Surrogate-model predictions

- monoclinic HfO2 (P21/c), As on Hf's site next to Sn on Hf's site: surrogate DFT-HSE06 (remark: shallow levels aren't counted) charge-state transition level (3−/5−) referenced to the VBM 5.19 eV
- wurtzite AlN, Ga_Al–Ta_Al center: ML-predicted DFT-HSE06 (remark: shallow levels aren't counted) charge-state transition level (0/1−) referenced to the VBM 5.37 eV
- fcc Au (Fm-3m, No. 225), migration of the fluorine interstitial: estimated DFT-r2SCAN migration barrier 0.41 eV
- h-BN (P63/mmc), Al on B's site next to O on N's site: ML-DFT-HSE06 complex binding energy (EF at the CBM, positive means attraction) 3.16 eV
- bixbyite In2O3 (Ia-3, No. 206), F_O–K_i center: ML-predicted DFT-HSE06 complex binding energy (neutral defects, positive means attraction) -0.3 eV
- zincite (OZn), Ag_Zn–V_O center: ML-estimated DFT-HSE06 complex binding energy (neutral defects, positive means attraction) 1.59 eV
- wurtzite GaN (P6_3mc, No. 186), migration of the boron interstitial, q = -1: ML-predicted DFT-r2SCAN migration barrier 1.8 eV
- zincblende TeZn (F-43m, No. 216), migration of the phosphorus interstitial, q = +3: ML-estimated DFT-r2SCAN migration barrier 1.11 eV
- WC-type NTa (P-6m2, No. 187), migration of the Mn_N–V_N pair: ML-predicted DFT-r2SCAN migration barrier 4.8 eV
- anatase O2Ti (I4_1/amd, No. 141), migration of the Zn_Ti–V_Ti pair, q = -6: ML-DFT-r2SCAN migration barrier 2.01 eV
- cubic diamond (C), Sn_C–Co_i center: estimated DFT-HSE06 complex binding energy (Sn_C^{0} + Co_i^{0} -> (Sn_C–Co_i)^{0}, positive means attraction) 0.3 eV
- cubic CeO2, Hf_Ce–Hf_Ce center: ML-DFT-HSE06 complex binding energy (neutral defects, positive means attraction) 0.23 eV
- β-Ga2O3 (C2/m, No. 12), migration of the niobium interstitial, q = +2: ML-estimated DFT-r2SCAN migration barrier 1.13 eV
- HfO4Si (I4_1/amd, No. 141), La_Hf–Zn_Hf center: surrogate DFT-HSE06 (remark: shallow levels aren't counted) charge-state transition level (0/1−) referenced to the VBM 0.76 eV
- Rh (Fm-3m), As migration by the vacancy mechanism, fcc, on Rh's site, paired with a vacancy of Rh: ML-DFT-r2SCAN migration barrier 1.57 eV
- m-O2Zr, B_Zr–Nb_Zr center: ML-estimated DFT-HSE06 complex binding energy (EF at midgap, positive means attraction) 0.49 eV
- zinc-blende GaAs, Br on As's site next to Si on Ga's site: surrogate DFT-HSE06 (remark: shallow levels aren't counted) charge-state transition level (3+/1+) referenced to the VBM 0.52 eV
- ordered Hf0.5Zr0.5O2 (Pc, No. 7), La_Hf–Li_Hf center, chemically ordered alloy: ML-estimated DFT-HSE06 complex binding energy (La_Hf^{1-} + Li_Hf^{0} -> (La_Hf–Li_Hf)^{1-}, positive means attraction) 0.96 eV
- α-quartz GeO2 (P3_121, No. 152), N_O–Ni_Ge center: surrogate DFT-HSE06 (remark: shallow levels aren't counted) charge-state transition level (2−/3−) referenced to the VBM 5.33 eV
- GaInO4Zn (P2/m, No. 10), K_Ga–S_O center, chemically ordered alloy: ML-DFT-HSE06 complex binding energy (K_Ga^{0} + S_O^{0} -> (K_Ga–S_O)^{0}, positive means attraction) 2.14 eV
- CuAu-I ordered InGaAs2 (P-4m2), vacancy of Ga next to a vacancy of Ga, an ordered alloy: ML-estimated DFT-HSE06 (remark: shallow levels aren't counted) charge-state transition level (1−/2−) referenced to the VBM 0.18 eV
- bixbyite O3Sc2 (Ia-3, No. 206), migration of the Cu_Sc–V_Sc pair, q = -4: ML-predicted DFT-r2SCAN migration barrier 2.13 eV
- c-Si, Pd_Si–V_Si center: ML-predicted DFT-HSE06 complex binding energy (Pd_Si^{0} + V_Si^{1-} -> (Pd_Si–V_Si)^{1-}, positive means attraction) 3.07 eV
- SiC (P63mc), Ba migration by the vacancy mechanism, 4H, on Si's site, paired with a vacancy of Si, charge -2: ML-predicted DFT-r2SCAN migration barrier 3.81 eV
- wurtzite BeO (P6_3mc, No. 186), migration of the nitrogen interstitial, q = +1: ML-predicted DFT-r2SCAN migration barrier 2.18 eV
- sinoite (N2OSi2), O_N–W_Si center: surrogate DFT-HSE06 complex binding energy (neutral defects, positive means attraction) 1.8 eV
- corundum Al2O3 (R-3c, No. 167), migration of the P_O–V_O pair, q = -1: ML-DFT-r2SCAN migration barrier 4.81 eV
- cubic AlAs, V_Al–Ni_i center: ML-estimated DFT-HSE06 complex binding energy (EF at the VBM, positive means attraction) 1.04 eV
- cubic InP (F-43m, No. 216), B_In–Mg_In center: ML-DFT-HSE06 complex binding energy (EF at midgap, positive means attraction) 0.02 eV
- zincblende GaP (F-43m, No. 216), Cl_P–Si_Ga center: ML-estimated DFT-HSE06 complex binding energy (EF at the CBM, positive means attraction) 0.61 eV
- cassiterite (O2Sn), Se_O–W_Sn center: estimated DFT-HSE06 complex binding energy (EF at the CBM, positive means attraction) 0.38 eV
- B1 MgO, Cu_Mg–Ti_Mg center: ML-estimated DFT-HSE06 complex binding energy (Cu_Mg^{1-} + Ti_Mg^{1+} -> (Cu_Mg–Ti_Mg)^{0}, positive means attraction) 0.67 eV